ML-r²SCAN predicts that SeBr (selenium monobromide) (space group I41/amd, no. 141) has an estimated band gap of 1.28 eV.

ML-r²SCAN predicts that Al1 As2 Rh3 Sb1 V2 (space group Pmn21, no. 31) has a plasma frequency of 1.52 eV.

ML-r2SCAN+rVV10 gives the (105) face of Co4 Ir8 Pd3 (space group I4/mmm, no. 139) a work function of 5.21 eV.

ML-r²SCAN gives Gd1 Ho4 Lu3 O12 (space group P63cm, no. 185) an energy of formation of -3.87 eV per atom.

ML-r²SCAN gives Zr5CP4 (space group Immm) a resistivity at 300 K of 24.7 μΩ cm.

ML-r²SCAN predicts that Lu6 Nb2 O18 Ta1 Y1 (space group Fdd2, no. 43) (temp. 300 K) has an isotopically pure lattice thermal conductivity of 2.38 W/(m K).

ML-r²SCAN predicts that diamond(110) with a ZrC overlayer has an interface energy of 4.44 J/m².

ML-r2SCAN+rVV10 predicts that La6Sb2Au3S (space group C2/m) has an energy of formation of -1.30 eV per atom.